Machine-learning estimates, not calculations

ML-estimated r²SCAN run on AlN (aluminum nitride), molybdenum–vacancy pair moving on the aluminum sublattice, -2 charge state finished: migration barrier = 2.91 eV
ML-r²SCAN run on zinc-blende BN, migration of the chromium interstitial, +2 charge state finished: migration barrier = 2.44 eV
ML-predicted r²SCAN run on rutile GeO2, migration of the strontium interstitial, +2 charge state finished: migration barrier = 0.82 eV
ML-r²SCAN run on Al, arsenic–vacancy pair moving on the aluminum sublattice finished: migration barrier = 0.88 eV
ML-predicted HSE06 run on GaSb (gallium antimonide), phosphorus–vacancy pair moving on the gallium sublattice, -2 charge state finished: migration barrier = 2 eV
estimated r²SCAN run on C54 TiSi2, oxygen–vacancy pair moving on the titanium sublattice finished: migration barrier = 4.07 eV
ML-estimated r²SCAN run on bulk 2H-WSe2, migration of the scandium interstitial, +3 charge state finished: migration barrier = 1.34 eV
ML-predicted HSE06 run on ZnTe (zinc telluride), scandium–vacancy pair moving on the zinc sublattice, -1 charge state finished: migration barrier = 1.37 eV
estimated r²SCAN run on fluorite-type CaF2, migration of the nickel interstitial, +1 charge state finished: migration barrier = 1.69 eV
surrogate r²SCAN run on ordered crystalline InGaZnO4, migration of the hydrogen interstitial, -1 charge state finished: migration barrier = 0.91 eV
ML-HSE06 run on rutile SnO2, sulfur–vacancy pair moving on the oxygen sublattice, neutral finished: migration barrier = 3.15 eV
ML-predicted r²SCAN run on 3C-SiC, barium–vacancy pair moving on the silicon sublattice, +2 charge state finished: migration barrier = 5.81 eV
surrogate HSE06 run on tetragonal ZrO2, beryllium–vacancy pair moving on the zirconium sublattice, -6 charge state finished: migration barrier = 2.41 eV
ML-estimated HSE06 run on anatase TiO2, calcium–vacancy pair moving on the titanium sublattice, -6 charge state finished: migration barrier = 2.18 eV
ML-HSE06 run on Si, migration of the hafnium interstitial, +2 charge state finished: migration barrier = 1.88 eV
ML-r²SCAN run on wurtzite BeO, migration of the tellurium interstitial, +6 charge state finished: migration barrier = 4.37 eV
ML-predicted r²SCAN run on zircon-type ZrSiO4, migration of the antimony interstitial, +1 charge state finished: migration barrier = 0.51 eV
ML-r²SCAN run on zinc-blende ZnS, migration of the palladium interstitial, neutral finished: migration barrier = 0.59 eV
ML-predicted r²SCAN run on rhombohedral YOF, migration of the cadmium interstitial, neutral finished: migration barrier = 1.26 eV
ML-r²SCAN run on corundum Al2O3, lithium–vacancy pair moving on the aluminum sublattice, -5 charge state finished: migration barrier = 2.19 eV
ML-predicted r²SCAN run on ZnO (zinc oxide), migration of the nitrogen interstitial, -1 charge state finished: migration barrier = 1.54 eV
surrogate HSE06 run on AlAs [F-43m], Ca migration by the interstitial mechanism, zinc-blende, charge +2 finished: migration barrier = 1.57 eV
surrogate r²SCAN run on fluorite-type NiSi2, lanthanum–vacancy pair moving on the nickel sublattice finished: migration barrier = 3.75 eV
ML-HSE06 run on Y3Al5O12 [Ia-3d], Zr migration by the interstitial mechanism, garnet, charge +2 finished: migration barrier = 1.38 eV